Surrogate-model predictions

With ML-predicted r2SCAN+rVV10, we obtain for BaTiF6 (10-10) grown on Cu2ZnGeS4 (001) an ideal work of separation of 0.2 J m-2.
Calculations on Mo3B2 (100) grown on WP2 (021) with ML-predicted r2SCAN+rVV10 yield an ideal work of separation of 4.2 J m-2.
Calculations on I4/mmm TaNi2(001) on Fm-3m LiF(100) with ML-predicted r2SCAN+rVV10 (remark: this method failed a lab check: work of separation) yield an ideal work of separation of 0.5 J m-2.
With ML-predicted r2SCAN+rVV10, we obtain for TmMg (100) grown on ZrB12 (100) an ideal work of separation of 4.2 J m-2.
Calculations on Sr2Nb2O7 (010) grown on GdScO3 (100) with ML-predicted r2SCAN+rVV10 yield an ideal work of separation of 1.3 J m-2.
Calculations on Im-3m Nb(100) on Aea2 Si2CN4(100) with ML-predicted r2SCAN+rVV10 (remark: this method failed a lab check: work of separation) yield an ideal work of separation of 2.5 J m-2.
With ML-predicted r2SCAN+rVV10, we obtain for Nb3Ge (110) grown on ScAlO3 (100) (remark: this method failed a lab check: work of separation) an ideal work of separation of 2.3 J m-2.
With ML-predicted r2SCAN+rVV10, we obtain for Pd7Se2 (001) grown on NaBr (110) (remark: this method failed a lab check: work of separation) an ideal work of separation of 0.5 J m-2.
With ML-predicted r2SCAN+rVV10, we obtain for BaMg2Sb2 (0001) grown on ilmenite-type CaSnO3 (0001) an ideal work of separation of 1.1 J m-2.
Calculations on Na (110) grown on BAs (110) with ML-predicted r2SCAN+rVV10 (remark: this method failed a lab check: work of separation) yield an ideal work of separation of 1 J m-2.
Calculations on Fm-3m PtIn2(111) on R-3m KNdTe2(0001) with ML-predicted r2SCAN+rVV10 (remark: this method failed a lab check: work of separation) yield an ideal work of separation of 0.4 J m-2.
With ML-predicted r2SCAN+rVV10, we obtain for LiGa (111) grown on Sr3V2O8 (0001) (remark: this method failed a lab check: work of separation) an ideal work of separation of 1 J m-2.
Calculations on Cu (111) grown on Te (10-10) with ML-predicted r2SCAN+rVV10 (remark: this method failed a lab check: work of separation) yield an ideal work of separation of 1.5 J m-2.
Calculations on ScSb (100) grown on Y5Si3 (10-10) with ML-predicted r2SCAN+rVV10 yield an ideal work of separation of 1.7 J m-2.
With ML-predicted r2SCAN+rVV10, we obtain for F-43m ScPtSb(110) on Fm-3m BaF2(110) an ideal work of separation of 1 J m-2.
With ML-predicted r2SCAN+rVV10, we obtain for AgMg(110) on PbWO4(001) (scheelite structure) (remark: this method failed a lab check: a work of adhesion's change between two substrates) an ideal work of separation of 0.9 J m-2.